None of the values below was calculated or measured; each is a machine-learned estimate of what the named method would yield. Some random noise has been added.

Checked the ML-predicted r2SCAN+rVV10 work of separation (relaxed, with the impurity staying on whichever surface gives the lower energy) for Sc(0001) bonded to TaN-ended Ta2N(11-21) (ε-Fe2N structure) with B at 11.8 atoms per nm² in between (remark: this method has passed no lab check, and failed one on pairs that react) and got 4.2 J/m2.
The ML-predicted HSE06 prediction for the defect-pair binding energy (all species neutral, positive for attraction) of a complex of N at an interstitial site and the Sb_O substitutional defect at nearest-neighbour separation in La2O3 (P-3m1) is 1.7 eV.
Property: interfacial segregation energy; system: a single Mg atom replacing Si at an interface site in the LuSi/SiGe(001) stack (remark: an idealized interface); ML-predicted r2SCAN value: -1.5 eV.
The ML-predicted HSE06 number for the pair dissociation energy (energy needed to split the neutral pair into isolated neutral defects) of Sb at a site normally held by Zn directly beside Bi occupying one S site in ZnS (F-43m) is 3.5 eV.
Entry for the Al_Si substitutional defect at the interface between Ti2Pd and SiGe(001) (remark: an idealized interface): ML-predicted r2SCAN best-site segregation energy (interface minus semiconductor interior) = -1.1 eV.
Our ML-predicted HSE06 estimate of the pair binding energy for S occupying one Ge site and Pd occupying one Ge site on neighbouring sites in SiGe (F-43m) (remark: all defects neutral) is 1.6 eV.
ML-predicted r2SCAN segregation energy (negative when the best interface site is more stable than a site inside the semiconductor) for Se at a site normally held by Si at the interface of Si(001) with an overlayer of amorphous AlO1.29N0.14 (remark: an idealized interface; a learned potential made the glass): -0.89 eV.
For the neutral-pair binding energy for substitutional Hf on the Cd site directly beside Li at an interstitial site in zinc-blende CdTe, the ML-predicted HSE06 value is 0.26 eV.
The ML-predicted r2SCAN data give the interfacial segregation energy (energy at the preferred interface site, taking the semiconductor interior as zero) for Zn on a host lattice site at the interface that Ge(001) forms with HfSi2 (remark: an idealized interface) as -0.8 eV.
For a system consisting of the Ga4V cluster in Si (Fd-3m), the ML-predicted HSE06 full dissociation energy (cost of separating the cluster into a vacancy and individual dopants, all neutral) is about 5.54 eV.
Method: ML-predicted HSE06; property: binding energy; structure: a complex of the Sr-on-Ge substitution and the Ag_Ge substitutional defect at nearest-neighbour separation in SiGe (F-43m) (remark: all defects neutral); value: about 1.4 eV.
The pair binding energy obtained with ML-predicted HSE06 for zinc-blende AlAs containing S at a site normally held by As and C at an interstitial site as nearest neighbours (remark: all defects neutral) is 2.03 eV.
ML-predicted r2SCAN predicts the relaxed work of separation (cost per unit area of detaching the film, with the impurity on the more favourable face) for Mo-ended A15-type Mo3Si(110) covered first with F at 0.45 monolayer coverage and then with Hf(0001) (remark: not checked against measurements) to be 2.6 J/m2.
For the pair dissociation energy (energy needed to split the neutral pair into isolated neutral defects) for one Zr atom in an interstitial position and W substituting for Hf side by side in HfO2 (P21/c), the ML-predicted HSE06 value is about 4.4 eV.
Checked the ML-predicted HSE06 binding energy (cost of moving the two defects far apart, all species neutral) for one Cr atom in place of a host Hf atom next to an extra Pd atom between lattice sites in Hf0.5Zr0.5O2 in hafnia's polar orthorhombic form, with Hf and Zr in alternate (001) planes and got 5.1 eV.
